* triclinic Mg3CaO4 in #1: ML-r2SCAN shifted to the HSE06 gap refractive index at 589 nm 1.8
* ZnFeAsO4 in C2/m: ML-r2SCAN+U and HSE06 reflectance below the gap 0.13